formula & space group & functional & spin polarization at E_F [%] \\
\hline
rhombohedral NiAg6Cl12 & R-3, #148 & ML-r2SCAN+U+rVV10 & 2 \\
NbMn2Ni9 & P4/mmm & ML-r2SCAN & -19 \\
Cr2Fe6CuSe12 & R3 & ML-r2SCAN+rVV10 & 32 \\
tetragonal GaRu6Ge & P4/mmm, #123 & ML-r2SCAN & -5 \\